Estimates, from a fitted model

Columns: ML-estimated thermal conductivity [W/(m K)]; ML-estimated Debye θ [K]; ML-estimated highest optical mode frequency [cm-1]; ML-estimated bulk modulus [GPa]
Ca5Sb6Sn2 1.26, 230, 215, 42.7
Na3TaSe4 0.81, 160, 285, 20.4
KHg2Br5 (potassium mercury bromide) 0.347, 110, 241, 14.0
CrN2 56, 1000, 928, 332
ScAgSe2 (scandium silver selenide) 1.08, 220, 246, 61
Cu3N0.294O0.05F0.686 3.65, 290, 594, 110
Bi2Te5 (bismuth telluride) 1.24, 160, 151, 32.2
CuAg8SnS7 (copper silver tin sulfide) 0.269, 170, 350, 52
RbPrO2 (rubidium praseodymium oxide) 2.57, 320, 426, 75
Ca10Ni6TeO19 3.21, 500, 663, 130
RbPb2Cl5 (rubidium lead chloride) 0.472, 150, 218, 18.6
KLiI2 0.94, 150, 203, 14.3
TlBiO2 (thallium bismuth oxide) 1.86, 160, 498, 27.7
NiZnSe2 (nickel zinc selenide) 3.20, 230, 250, 59
NaI2Cl3 0.60, 120, 269, 11.4
CsDy2Br7 (cesium dysprosium bromide) (#62) 0.473, 130, 203, 14.8
EuNaO2 (europium sodium oxide) 4.92, 370, 456, 90
Cd3AsS4I 0.69, 190, 373, 32.6
NaLiF2 8.3, 560, 354, 54
Ca6W5N12 (calcium tungsten nitride) 13.7, 460, 819, 186
Mn1.12Ir0.98Si0.45Sb0.45 6.2, 290, 373, 152
NaGdTe2 (sodium gadolinium telluride) 1.42, 190, 159, 30.4
Cd0.99Zn0.01Cl2 (cadmium zinc chloride) 1.83, 180, 232, 23.8
Ag3TaS3.98Se0.02 (P-43m) 1.04, 160, 402, 24.1
ZnGeP0.4As1.6 5.1, 330, 360, 73
InSiSe3 1.32, 200, 535, 36.7
Mg2Ge0.79Si0.21 3.90, 490, 274, 54
CsCrS2 (cesium chromium sulfide) 1.57, 250, 372, 44.1
Na3TaS4 (sodium tantalum sulfide) 1.13, 210, 423, 23.9
Ba2LuNbO6 (Fm-3m) 3.44, 430, 812, 151
PrYS3 1.55, 300, 337, 78
Sr5Yb8Zn4O21 2.74, 390, 663, 128